Estimated by a model fitted to DFT

When Ca on Hf's site next to Mg on Hf's site in HfO2 (Pca21) is calculated with ML-predicted hybrid DFT (HSE06), the pairing energy (energy cost of separating the pair) for Fermi energy at mid-gap is -0.57 eV.
We ran surrogate hybrid DFT (HSE06) on the (La_Ga + N_i) complex in wurtzite gallium nitride and found that its pairing energy (energy cost of separating the pair) for neutral defects is 0.26 eV.
When the (Be_Si + S_C) complex in 3C-silicon carbide (No. 216) is calculated with ML-estimated hybrid DFT (HSE06), the pairing energy (energy cost of separating the pair) for Fermi energy at mid-gap is 3.03 eV.
We ran ML-estimated hybrid DFT (HSE06) on the (As_Al + Mn_i) complex in theta-alumina (No. 12) (remark: shallow levels aren't counted) and found that its transition level ε(+2/+1) measured from the VBM is 2.67 eV.
We ran ML-predicted hybrid DFT (HSE06) on interstitial F next to interstitial Na in alpha-quartz SiO2 (P3221) and found that its pairing energy (energy cost of separating the pair) for F_i⁻¹ + Na_i⁺¹ → (F_i-Na_i)⁰ is 1.41 eV.